## ZnCuLaP2 in P3m1, no. 156
ML-DFT (r2SCAN) results
ε_s: 26.3

## HoIn6BPtO8 in P-4m2, no. 115
ML-DFT (r2SCAN) results
ε_s: 18.6

## Ti5La4Ge4O22 in I4/mmm, no. 139
ML-r²SCAN+U and PBEsol+U results
ε_s: 31.2

## Zr3Nd2O8Cl2 in Pbcn, no. 60
ML-DFT (r2SCAN) results
ε_s: 16.3

## AlInHgO4 in Imma, no. 74
ML-DFT (r2SCAN) results
ε_s: 14.4

## BaCsH3 in Pnma, no. 62
ML-DFT (r2SCAN) results
ε_s: 9.7

## Sr3SiO in Pnma
ML-r²SCAN and r²SCAN+rVV10 results
ε_s: 26.6

## TiZrCa2O6 in P21/c, no. 14
ML-DFT (r2SCAN) results
ε_s: 60.3

## CuAlMg4RaS7 in Pmn21, no. 31
ML-r²SCANh results
ε_s: 9.3

## Fe3La4Sb2O12 in P2/c, no. 13
ML-r²SCAN+U and HSE06 results
ε_s: 25.1

## Mg3TeS2 in P-3m1, no. 164
ML-r²SCAN and r²SCAN+rVV10 results
ε_s: 16.7

## KMo2P3O12 in C2, no. 5
ML-r²SCAN+U and HSE06 results
ε_s: 8.9

## Ga2GeBiSb3Se7 in P21/c, no. 14
ML-r²SCANh results
ε_s: 20.8

## SrZn2As2 in Pnma
ML-DFT (r2SCAN) results
ε_s: 21.6

## NbSr2N3 in Cmc21, no. 36
ML-DFT (r2SCAN) results
ε_s: 11.4

## sodium cobalt oxide in R-3m, no. 166
ML-r²SCAN+U results
ε_s: 8.1

## SnPbO4 in I41/a, no. 88
ML-DFT (r2SCAN) results
ε_s: 22.9

## C14H12CdN4O2S2 in P-1
ML-r²SCAN and r²SCAN+rVV10 results
ε_s: 4.57

## MoTl2O6 in P-62m, no. 189
ML-DFT (r2SCAN) results
ε_s: 36.6

## BiAgOS in Cc, no. 9
ML-r²SCAN and r²SCAN+rVV10 results
ε_s: 49.1

## Mn2SiS4 in Pnma
ML-DFT (r2SCAN) results
ε_s: 11.4

## CaSr2BaS4 in P2/m, no. 10
ML-r²SCAN and r²SCAN+rVV10 results
ε_s: 11.7

## YBiO4 in Pnc2, no. 30
ML-r²SCAN+U and HSE06 results
ε_s: 15.1

## GaAg3SiO5 in P2/c, no. 13
ML-r²SCAN+D4 results
ε_s: 10.3

## WCs2Ge3O9 in P63/m, no. 176
ML-DFT (r2SCAN) results
ε_s: 8.9

## NbBiBa2O6 in C2/m, no. 12
ML-DFT (r2SCAN) results
ε_s: 95

## ZrSiSeF12 in Pmmm, no. 47
ML-DFT (r2SCAN) results
ε_s: 7.0

## MoSr3O6 in R-3, no. 148
ML-PBEsol+U results
ε_s: 15.5

## RhY2Ba3O9 in Immm, no. 71
ML-r²SCAN, with PBEsol+U's ε∞ results
ε_s: 36.4

## Ru8Ir8Al8Ti7Hf in F-43m, no. 216
ML-DFT (r2SCAN) results
ε_s: 44.0

## Y3Th3N7 in P1
ML-DFT (r2SCAN) results
ε_s: 43.1

## VSr3O6 in Cmc21, no. 36
ML-r²SCAN, with HSE06's ε∞ results
ε_s: 10.6